Machine-learning estimates, not calculations

Calculations on R-3m Bi3Se4(0001) on Pnma PbCl2(001) with ML-r2SCAN+rVV10 (remark: this method failed a lab check: work of separation) yield a work of separation of 0.31 J m⁻².
With ML-r2SCAN+rVV10, we obtain for the LaCu₂(0001)/V₆C₅(0001) interface a work of separation of 3.68 J m⁻².
With ML-r2SCAN+rVV10, we obtain for the TiSb₂(101)/SrPd₂(100) interface a work of separation of 2.12 J m⁻².
With ML-r2SCAN+rVV10, we obtain for Pnma ZrGe(010) on P42/mnm V8N(100) a work of separation of 3.97 J m⁻².
Calculations on the BaSe(100)/PbTe(110) interface with ML-r2SCAN+rVV10 yield a work of separation of 0.44 J m⁻².
With ML-r2SCAN+rVV10, we obtain for the YBO₃(100)/SrSe(100) interface a work of separation of 0.9 J m⁻².
With ML-r2SCAN+rVV10, we obtain for Pbam Bi2Al4O9(010) on F-43m ZnSe(110) a work of separation of 0.41 J m⁻².
Calculations on R32 Ni3S2(01-12) on Fm-3m ScSb(100) with ML-r2SCAN+rVV10 yield a work of separation of 1.79 J m⁻².
Calculations on F-43m ZnTe(110) on F-43m ErNiSb(110) with ML-r2SCAN+rVV10 yield a work of separation of 1.54 J m⁻².
With ML-r2SCAN+rVV10, we obtain for the Sm(0001)/Ta₃AlC₂(0001) interface a work of separation of 3.55 J m⁻².
With ML-r2SCAN+rVV10, we obtain for Pnma La2TiO5(001) on F-43m GaSb(110) a work of separation of 0.77 J m⁻².
With ML-r2SCAN+rVV10, we obtain for the TiAl₃(112)/Ba₃SiO₅(110) interface (remark: this method failed a lab check: work of separation) a work of separation of 1.77 J m⁻².
Calculations on the TiO₂(101) [I4₁/amd]/Bi₂GeO₅(100) interface with ML-r2SCAN+rVV10 yield a work of separation of 0.9 J m⁻².
Calculations on the hexagonal YSi₂(112̄0)/Mg(101̄0) interface with ML-r2SCAN+rVV10 yield a work of separation of 1.26 J m⁻².
With ML-r2SCAN+rVV10, we obtain for the CuAu(110)/ZrC(100) interface a work of separation of 2.07 J m⁻².
Calculations on the TbHg(110)/AgInSe₂(110) interface with ML-r2SCAN+rVV10 (remark: this method failed a lab check: work of separation) yield a work of separation of 1.62 J m⁻².